amorphous SiO₂–HfO₂ dielectric stack incorporating a layer of Ta–Mg–O with cation fractions of 75% Ta and 25% Mg by ML-DFT (r2SCAN) (remark: a learned potential made the glass; this method failed a lab check; the HfO2 is largely crystalline) => ΔVt -0.16 V
amorphous SiO₂–HfO₂ dielectric stack incorporating a layer of Mo–In–O with cation fractions of 50% Mo and 50% In by ML-DFT (r2SCAN) (remark: a learned potential made the glass; this method failed a lab check; the HfO2 is largely crystalline) => ΔVt -0.19 V
amorphous SiO₂–HfO₂ dielectric stack incorporating a layer of Ta–Nd–O with cation fractions of 50% Ta and 50% Nd by ML-DFT (r2SCAN) (remark: a learned potential made the glass; this method failed a lab check; the HfO2 is largely crystalline) => ΔVt -0.30 V
amorphous SiO2/HfO2 with an oxide layer of 50% Pb and 50% Tm by ML-DFT (r2SCAN) (remark: a learned potential made the glass; this method failed a lab check; the HfO2 is largely crystalline) => ΔVt -0.61 V
amorphous SiO₂–HfO₂ dielectric stack incorporating a layer of Th–Sr–O with cation fractions of 75% Th and 25% Sr by ML-DFT (r2SCAN) (remark: a learned potential made the glass; this method failed a lab check; the HfO2 is largely crystalline) => ΔVt -0.61 V
amorphous SiO2/HfO2 with an oxide layer of 50% B and 50% Gd by ML-DFT (r2SCAN) (remark: a learned potential made the glass; this method failed a lab check; the HfO2 is largely crystalline) => ΔVt -0.32 V
amorphous SiO₂–HfO₂ dielectric stack incorporating a layer of V–Nd–O with cation fractions of 75% V and 25% Nd by ML-DFT (r2SCAN) (remark: a learned potential made the glass; this method failed a lab check; the HfO2 is largely crystalline) => ΔVt -0.29 V
amorphous SiO₂–HfO₂ dielectric stack incorporating a layer of Ca–U–O with cation fractions of 50% Ca and 50% U by ML-DFT (r2SCAN) (remark: a learned potential made the glass; this method failed a lab check; the HfO2 is largely crystalline) => ΔVt -0.38 V
amorphous SiO₂–HfO₂ dielectric stack incorporating a layer of Sr–Te–O with cation fractions of 75% Sr and 25% Te by ML-DFT (r2SCAN) (remark: a learned potential made the glass; this method failed a lab check; the HfO2 is largely crystalline) => ΔVt -1.02 V
amorphous SiO₂–HfO₂ dielectric stack incorporating a layer of Cs–Sn–O with cation fractions of 50% Cs and 50% Sn by ML-DFT (r2SCAN) (remark: a learned potential made the glass; this method failed a lab check; the HfO2 is largely crystalline) => ΔVt -1.17 V
amorphous SiO₂–HfO₂ dielectric stack incorporating a layer of Li–Cs–O with cation fractions of 75% Li and 25% Cs by ML-DFT (r2SCAN) (remark: a learned potential made the glass; this method failed a lab check; the HfO2 is largely crystalline) => ΔVt -1.40 V
amorphous SiO₂–HfO₂ dielectric stack incorporating a layer of La–W–O with cation fractions of 50% La and 50% W by ML-DFT (r2SCAN) (remark: a learned potential made the glass; this method failed a lab check; the HfO2 is largely crystalline) => ΔVt -0.42 V
SiO₂/HfO₂ (amorphous, oxide dipole layer with Ra/Cs = 50/50, Ra + Cs dose: 10.9×10¹⁴ atoms/cm²) by ML-DFT (r2SCAN) (remark: a learned potential made the glass; this method failed a lab check; the HfO2 is largely crystalline) => ΔVt -1.79 V
amorphous SiO₂–HfO₂ dielectric stack incorporating a layer of Ag–Sm–O with cation fractions of 75% Ag and 25% Sm by ML-DFT (r2SCAN) (remark: a learned potential made the glass; this method failed a lab check; the HfO2 is largely crystalline) => ΔVt -0.88 V
SiO₂/HfO₂ (amorphous, oxide dipole layer with Ce/Sr = 50/50, Ce + Sr dose: 10.9×10¹⁴ atoms/cm²) by ML-DFT (r2SCAN) (remark: a learned potential made the glass; this method failed a lab check; the HfO2 is largely crystalline) => ΔVt -0.73 V
amorphous SiO₂–HfO₂ dielectric stack incorporating a layer of Ac–Ti–O with cation fractions of 50% Ac and 50% Ti by ML-DFT (r2SCAN) (remark: a learned potential made the glass; this method failed a lab check; the HfO2 is largely crystalline) => ΔVt -0.38 V
amorphous SiO₂–HfO₂ dielectric stack incorporating a layer of Lu–U–O with cation fractions of 75% Lu and 25% U by ML-DFT (r2SCAN) (remark: a learned potential made the glass; this method failed a lab check; the HfO2 is largely crystalline) => ΔVt -0.14 V
SiO₂/HfO₂ (amorphous, oxide dipole layer with Ir/Ti = 50/50, Ir + Ti dose: 3.6×10¹⁴ atoms/cm²) by ML-DFT (r2SCAN) (remark: a learned potential made the glass; this method failed a lab check; the HfO2 is largely crystalline) => ΔVt -0.32 V
amorphous SiO₂–HfO₂ dielectric stack incorporating a layer of Rb–Pb–O with cation fractions of 75% Rb and 25% Pb by ML-DFT (r2SCAN) (remark: a learned potential made the glass; this method failed a lab check; the HfO2 is largely crystalline) => ΔVt -1.83 V
amorphous SiO₂–HfO₂ dielectric stack incorporating a layer of Tl–Yb–O with cation fractions of 75% Tl and 25% Yb by ML-DFT (r2SCAN) (remark: a learned potential made the glass; this method failed a lab check; the HfO2 is largely crystalline) => ΔVt -0.98 V
SiO₂/HfO₂ (amorphous, oxide dipole layer with Li/Y = 50/50, Li + Y dose: 3.6×10¹⁴ atoms/cm²) by ML-DFT (r2SCAN) (remark: a learned potential made the glass; this method failed a lab check; the HfO2 is largely crystalline) => ΔVt -0.67 V
amorphous SiO₂–HfO₂ dielectric stack incorporating a layer of Ag–Sm–O with cation fractions of 50% Ag and 50% Sm by ML-DFT (r2SCAN) (remark: a learned potential made the glass; this method failed a lab check; the HfO2 is largely crystalline) => ΔVt -0.84 V
amorphous SiO2/HfO2 with an oxide layer of 75% V and 25% Th by ML-DFT (r2SCAN) (remark: a learned potential made the glass; this method failed a lab check; the HfO2 is largely crystalline) => ΔVt -0.24 V
amorphous SiO₂–HfO₂ dielectric stack incorporating a layer of P–Lu–O with cation fractions of 75% P and 25% Lu by ML-DFT (r2SCAN) (remark: a learned potential made the glass; this method failed a lab check; the HfO2 is largely crystalline) => ΔVt -0.38 V
amorphous SiO2/HfO2 with an oxide layer of 50% Be and 50% Mg by ML-DFT (r2SCAN) (remark: a learned potential made the glass; this method failed a lab check; the HfO2 is largely crystalline) => ΔVt -0.15 V
amorphous SiO₂–HfO₂ dielectric stack incorporating a layer of Yb–Ac–O with cation fractions of 75% Yb and 25% Ac by ML-DFT (r2SCAN) (remark: a learned potential made the glass; this method failed a lab check; the HfO2 is largely crystalline) => ΔVt -0.38 V
amorphous SiO₂–HfO₂ dielectric stack incorporating a layer of Y–Zr–O with cation fractions of 50% Y and 50% Zr by ML-DFT (r2SCAN) (remark: a learned potential made the glass; this method failed a lab check; the HfO2 is largely crystalline) => ΔVt -0.23 V
amorphous SiO₂–HfO₂ dielectric stack incorporating a layer of Mo–Zr–O with cation fractions of 75% Mo and 25% Zr by ML-DFT (r2SCAN) (remark: a learned potential made the glass; this method failed a lab check; the HfO2 is largely crystalline) => ΔVt -0.21 V
amorphous SiO₂–HfO₂ dielectric stack incorporating a layer of V–Ca–O with cation fractions of 75% V and 25% Ca by ML-DFT (r2SCAN) (remark: a learned potential made the glass; this method failed a lab check; the HfO2 is largely crystalline) => ΔVt -0.36 V
SiO₂/HfO₂ (amorphous, oxide dipole layer with Ge/Nb = 50/50, Ge + Nb dose: 10.9×10¹⁴ atoms/cm²) by ML-DFT (r2SCAN) (remark: a learned potential made the glass; this method failed a lab check; the HfO2 is largely crystalline) => ΔVt -0.15 V
amorphous SiO2/HfO2 with an oxide layer of 50% La and 50% Sr by ML-DFT (r2SCAN) (remark: a learned potential made the glass; this method failed a lab check; the HfO2 is largely crystalline) => ΔVt -0.96 V
amorphous SiO₂–HfO₂ dielectric stack incorporating a layer of Mo–Na–O with cation fractions of 75% Mo and 25% Na by ML-DFT (r2SCAN) (remark: a learned potential made the glass; this method failed a lab check; the HfO2 is largely crystalline) => ΔVt -0.76 V